# Values estimated by a neural network for materials that may not exist (not first-principles results)

formula & symmetry & case & functional & remark & result \\
\hline
crystalline Nb3Os on amorphous ZrO2 with 7 O/nm² between them & - & - & ML-r²SCAN & a learned potential made the glass; this method failed a lab check & effective work function 4.05 eV \\
cubic Rb$_2$SiCl$_6$ & #225 & - & ML-r²SCAN+rVV10 & - & mean electron effective mass 0.56 electron masses \\
monoclinic Cs$_6$Ge$_2$O$_7$ & #14 & - & ML-r²SCAN & - & hole mass 16.8 m_e \\
orthorhombic CuGa & #63 & - & ML-HSE06+D3 & - & predicted band gap 0.00 eV \\
Y(0001)–PtTe$_2$ monolayer interface & - & - & ML-r²SCAN+rVV10 & - & unrelaxed work of separation 2.14 J/m² \\
orthorhombic K$_3$YbCd$_4$F$_{14}$ & #35 & - & ML-r²SCAN & - & bulk modulus 66 GPa \\
Be(0001) on K-ended KMgF3(001) (cubic perovskite structure) & - & - & ML-r²SCAN+rVV10 & this method failed a lab check & work of separation 0.23 J/m² \\
Pm-3n Nb3Sn(100) on Fm-3m TiC(100) & - & - & ML-r²SCAN+rVV10 & this method failed a lab check & work of separation 3.13 J/m² \\
amorphous SiO$_2$/HfO$_2$ with a mixed-oxide dipole layer (50% Mg, 50% Ta) & - & - & ML-r²SCAN & a learned potential made the glass; this method failed a lab check; the HfO2 is largely crystalline & threshold shift -0.162 V \\
rhombohedral Ga$_2$Al$_3$ & #166 & - & ML-r²SCAN & - & formation energy 0.09 eV per atom \\
tetragonal Sc$_4$Ag$_2$GaTi & #123 & (112) face & ML-r²SCAN & - & work function 3.72 eV \\
rhombohedral GeBBr$_7$ & #146 & (10$\bar{1}$1) face & ML-r²SCAN & - & surface energy 0.04 J/m² \\
TaPdSi & Pnma & - & ML-r²SCAN & - & bulk modulus 223 GPa \\
Sc2HfTaRu4 & P4/mmm & - & ML-r²SCAN & - & shear modulus 102 GPa \\
Ca2ZnWN4 & Pmn21 & (010) surface, from the bulk band edges & ML-HSE & - & ionization potential 3.94 eV \\
orthorhombic RaTbSmO$_4$ & #42 & at 300 K & ML-r²SCAN & - & isotopically pure lattice thermal conductivity 2.92 W/(m K) \\